The following values are all machine-learning estimates of the named functional's results, rather than calculations or measurements. Some random noise has been added.

The estimated HSE06 value of the E_bind (neutral defects, isolated defects minus complex) for the Au_Al-Hᵢ complex in rhombohedral perovskite AlLaO₃ is 5.4 eV.
The entry for Bi on O's site next to Y on Cu's site in Cu2O (Pn-3m) records the estimated HSE06 association energy for neutral defects (positive means attraction) as about 1.1 eV.
Evaluating the binding energy (positive if they attract) (between neutral defects) for interstitial N next to interstitial Zn in zinc-blende CdTe (F-43m) with estimated HSE06 gives 2.7 eV.
In estimated HSE06, the binding energy (positive if they attract) (between neutral defects) associated with Si on Zr's site next to interstitial Ta in monoclinic ZrO2 (P21/c) is 3.40 eV.
The estimated HSE06 functional places the pairing energy (neutral pair from neutral constituents, positive if bound) for Hf on Ce's site next to interstitial Na in ceria (CeO2) (Fm-3m) at 1.20 eV.
Within estimated HSE06, the complex binding energy (neutral pair from neutral constituents, > 0 is attractive) for a palladium–iron defect pair (Pdᵢ–Fe_Ga) in zincblende gallium phosphide (F4̄3m) comes to about 0.6 eV.
The estimated HSE06 result for the binding energy (positive if they attract) (between neutral defects) of Ge on C's site next to Li on C's site in C (Fd-3m) is 3.91 eV.
